ML-r²SCAN+rVV10 predicts that a film of Ni(001) on NiGe(210) (remark: this method failed a lab check) has an interface separation energy of 3.33 J/m2.

ML-DFT-HSE06 predicts that O on F's site in CaMgZnF6 (space group P-31c) (remark: further charges may be stable) has an acceptor ionization energy (0/-) of 4.02 eV.

ML-HSE06 + spin-orbit coupling predicts that the MgS0.125Se0.5625Te0.3125/Zn0.125Cd0.875S0.625Se0.375 interface on a (110) InAs substrate (remark: this method failed a lab check) has a VBO (MgS0.125Se0.5625Te0.3125 − Zn0.125Cd0.875S0.625Se0.375) of 0.03 eV.

an ML model of a dielectric-dependent hybrid + spin-orbit coupling predicts that the PbZrxHf1−xO3 (x = 0.75)/BiScO3 interface on a (001) LaInO3 substrate (remark: this method failed a lab check) has a VBO (PbZr0.75Hf0.25O3 − BiScO3) of 0.13 eV.